Machine-learning estimates for known or invented materials (not simulated directly)

formula & space group & theory & remark & highest zone-center phonon frequency [cm-1] \\
\hline
Er$_{5}$TiSi$_{12}$Ir$_{4}$Rh$_{2}$ & R3 & ML-r2SCAN & without LO-TO splitting & 448 \\
MgWO$_{3}$(TeO$_{3}$) & R3 & ML-r2SCAN & without LO-TO splitting & 944 \\
Nb3AsP6O24 & R3 & ML-r2SCAN & without LO-TO splitting & 1256 \\
Li$_{2}$Al$_{2}$SiO$_{6}$ & C222 & ML-B3LYP & without LO-TO splitting & 1027 \\
ZrCr$_{6}$O$_{20}$ & P$\bar{1}$ & ML-r2SCAN & without LO-TO splitting & 1111 \\
GaCrS$_{3}$ & C2/c & ML-r2SCAN+rVV10 & without LO-TO splitting & 408 \\
Hf$_{2}$Pd$_{2}$GaSb & I$\bar{4}$2d & ML-r2SCAN & without LO-TO splitting & 217 \\
Y$_{4}$Cl$_{9}$F$_{3}$ & Cmcm & ML-r2SCAN+rVV10 & without LO-TO splitting & 449 \\
antiperovskite Ca$_{3}$SbN & - & ML-r2SCAN+rVV10 & without LO-TO splitting & 326 \\
Ba3O2(PO4) & Cm & ML-r2SCAN & without LO-TO splitting & 1066 \\
CdCN$_{3}$H$_{6}$I$_{3}$ & Cc & ML-r2SCAN+rVV10 & without LO-TO splitting & 3688 \\
InTaO4 & P2/c & ML-r2SCANh & without LO-TO splitting & 836 \\